Formula, Space group, System, Theory, Remark, Result
Cu4HfO4, I41/a, "(001) surface, from the bulk band edges", ML-r²SCAN, -, ionization potential 5.03 eV
La3Al12Re12Au, No. 194, -, ML-r²SCAN, -, plasma frequency 2.16 eV
B7AsP6, No. 156, H interstitial (H_i), "an ML model of the study of a defect (r²SCAN, against HSE06's band edges)", further charges may be stable, "defect's formation energy in mid-gap, under the growth that favours it 3.16 eV"
Zn3Rh3Sn, No. 166, -, ML-r²SCAN, -, plasma frequency 4.41 eV
"non-crystalline Si–Se–S (42 at.% Si, 13 at.% Se and 45 at.% S)", -, -, ML-r²SCAN+D3, a learned potential made the glass, formation energy -0.46 eV/atom
crystalline ZrIrC2 on amorphous Al2O3, -, -, ML-r²SCAN, a learned potential made the glass; this method failed a lab check, effective work function 4.22 eV
non-crystalline AlYLaHfOx (Al:Y:La:Hf = 33:31:24:12), -, -, ML-r²SCAN+rVV10, a learned potential made the glass, formation energy -3.63 eV/atom
"a-Fe–Hf–B (36 at.% Fe, 34 at.% Hf and 30 at.% B)", -, -, ML-r²SCAN, a learned potential made the glass, density 10.80 g/cm³
C2/c BiVO4(110) on P-3m1 SnS2(0001), -, -, ML-r²SCAN+rVV10, this method failed a lab check, work of separation 0.25 J/m²
amorphous Si55H45 at 1.778 g/cm³, -, -, ML-r²SCAN+rVV10, a learned potential made the glass, Young's modulus 47.8 GPa
Li3GdI3Br3, No. 8, -, ML-r²SCAN+rVV10, -, mean electron effective mass 21.6 electron masses
"R-3m KHoS2(10-14) on I-42d CuInS2(101), fit 2", -, -, ML-r²SCAN+rVV10, this method failed a lab check, work of separation 0.55 J/m²
Be5Zn8, No. 162, -, ML-r²SCAN, -, resistivity at 300 K 9.0 μΩ cm
LaGaO3/SrSnO3 heterostructure on a (001) SrSnO3 substrate, -, -, an ML model of a dielectric-dependent hybrid with spin–orbit coupling, this method failed a lab check, hole barrier from the first layer into the second 0.65 eV
TmPtAs, No. 194, -, ML-HSE, 4f levels left out, estimated band gap 0.00 eV
BaAu2P4, Fddd, P vacancy, ML-r²SCAN with HSE06 band edges, further charges may be stable, transition level above valence band (+1/0) 0.31 eV
Ta21Cr3Fe24CoSb27, No. 143, -, ML-r²SCAN, -, formation energy -0.10 eV per atom
ZrAg on top of ZnO(10-10), -, -, ML-r²SCAN, -, interface energy -2.76 J/m²
TeCa2Cu5, No. 63, (010) slab, ML-r²SCAN, -, surface energy 0.51 J/m²
amorphous Si68Ba16Ca16 oxide, -, -, ML-r²SCAN+rVV10, a learned potential made the glass, density 3.10 g/cm³
Au2SbAsTe2, P21, -, ML-r²SCAN+rVV10, -, estimated band gap 0.26 eV
Sc2C(0001) on SiO2(100) (P41212), -, -, ML-r²SCAN+rVV10 with HSE06 band edges, this method failed a lab check, electron barrier 2.06 eV
LaScO3/PbTiO3 heterostructure on a (001) SrTiO3 substrate, -, -, an ML model of a dielectric-dependent hybrid with spin–orbit coupling, this method failed a lab check, hole barrier from the first layer into the second -1.06 eV
CuAlSi2As4, No. 121, As vacancy (V_As), ML-HSE, further charges may be stable, transition level above valence band (+1/0) 0.32 eV